A fitted model's guesses for real and hypothetical materials.

At the ML-r²SCAN level, Ba2Sr3Mg10AgAu [P-1] shows a B$_{0}$ of 26.0 GPa. At the ML-r2SCAN+rVV10 with HSE06 band edges level, a Ni(111) contact to 1L-GaSe (remark: this method failed a lab check) shows an n-type Schottky barrier of 0.86 eV. According to ML-r²SCAN, amorphous Si51Sc25Al24 oxynitride with 21% N (remark: a learned potential made the glass) has an E$_{form}$ of -2.71 eV per atom. According to ML-GGA-PBEsol, Rh$_{5}$SnSi [P4/mmm, no. 123] has an electron-phonon resistivity at 300 K of 24.6 micro-ohm cm. According to ML-HSE, the (11-20) surface of MgAlAsSe [R3m] (from the bulk band edges) has an ionization energy of 5.99 eV. At the ML-r²SCAN level, CaHfWO$_{6}$(110) surface [P4$_{2}$nm, no. 102] shows an ionization energy of 7.17 eV. According to ML-r²SCAN, ordered Ba$_{0.5}$Ca$_{0.5}$Cu$_{5}$(112) surface [Pmmm, no. 47] has a surface energy of 1.07 J m⁻². At the ML-r2SCAN+rVV10 level, amorphous Ge$_{16}$B$_{72}$Se$_{12}$ (remark: a learned potential made the glass) shows a density of 4.55 g/cm³.